Machine-learning estimates for known or invented materials.

Calculations on As₃₅Sb₁₂Te₅₃ glass with ML-hybrid DFT (HSE06) (remark: a learned potential made the glass) yield an estimated bandgap without tail states of 1.29 eV.
With ML-hybrid DFT (HSE06), we obtain for Ge₀.₈₁Al₀.₁₉O₁.₀₉₆N₀.₅₄ glass (remark: a learned potential made the glass) an estimated bandgap with tail states of 3.60 eV.
With ML-hybrid DFT (HSE06), we obtain for amorphous Si56Ta28La10Ti6 oxide (remark: a learned potential made the glass) an estimated bandgap with tail states of 4.98 eV.
With ML-hybrid DFT (HSE06), we obtain for Si₂₇Te₇₃ glass (remark: a learned potential made the glass) an estimated bandgap without tail states of 1.71 eV.
Calculations on 54.7MgO·16.3Al₂O₃·29.1SiO₂ glass with ML-DFT (r2SCAN) (remark: a learned potential made the glass) yield an estimated bandgap with tail states of 4.02 eV.
Calculations on Ge₁₆Sb₃₆S₄₈ glass with ML-hybrid DFT (HSE06) (remark: a learned potential made the glass) yield an estimated bandgap without tail states of 1.87 eV.
With ML-hybrid DFT (HSE06), we obtain for 82.4SiO₂·17.6Ga₂O₃ glass (remark: a learned potential made the glass) an estimated bandgap with tail states of 5.26 eV.
With ML-hybrid DFT (HSE06), we obtain for Al₁₂Sb₄₁Te₂₁Se₂₆ glass (remark: a learned potential made the glass) an estimated bandgap without tail states of 1.56 eV.
With ML-DFT (r2SCAN), we obtain for 59.1SiO₂·25.8Al₂O₃·15.1MgO glass (remark: a learned potential made the glass) an estimated bandgap with tail states of 4.41 eV.
Calculations on amorphous Sb71Sc15La14 oxide with ML-DFT (r2SCAN) (remark: a learned potential made the glass) yield an estimated bandgap with tail states of 2.84 eV.
Calculations on 45.1Al₂O₃·36.1SiO₂·14.8Y₂O₃·4.1Ta₂O₅ glass with ML-hybrid DFT (HSE06) (remark: a learned potential made the glass) yield an estimated bandgap with tail states of 5.45 eV.
Calculations on 75.1SiO₂·19TiO₂·5.8Sc₂O₃ glass with ML-DFT (r2SCAN) (remark: a learned potential made the glass) yield an estimated bandgap with tail states of 3.43 eV.